Compound	Space group	System	Theory	Ionization energy [eV]
(110)-oriented orthorhombic HfKF5 surface	Immm	from the bulk band edges	ML-DFT-HSE06	10.26